Gd2BiO2(001) (I4/mmm) on a BaMg2Bi2(0001) (P-3m1) substrate was studied in ML-r²SCAN+rVV10 with HSE06 band edges (remark: this method failed a lab check; 4f levels left out), where its barrier height ΦBn equals 0.25 eV.

C15H16N4O in P-1 was studied in ML-HSE06+D3, where its estimated bandgap equals 3.73 eV.

Within ML-r²SCAN+rVV10 with HSE06 band edges, Fe(110) (Im-3m) on a GaO2H(100) (Pnma) substrate (remark: this method failed a lab check) is found to have a barrier height ΦBn of 1.02 eV.

a Sb(0001) coating on ilmenite-structured MgTiO3(0001) was studied in ML-r²SCAN+rVV10 (remark: this method failed a lab check), where its W_sep equals 0.38 J/m².